These calculated values have been blurred a little, so none is exact

compound & symmetry & system & theory & pair binding energy for C(O)′′ + V(O)^× → (C(O)-V(O))′′ (energy cost of separating the pair) [eV] \\
\hline
monoclinic HfO2 & P21/c & C on O's site next to a vacancy of O & approximate HSE06 & 0.26 \\